# Neural-network predictions for known or invented materials (not calculations)

Mg2Ni2Al (space group C2/c); ML-r2SCAN; formation energy -0.28 eV per atom